Surrogate-model predictions for possibly hypothetical materials (not calculations)

ML-DFT (r2SCAN) run on Ti7AlMo4Pt2 (I4/mmm) finished: shear modulus G = 65 GPa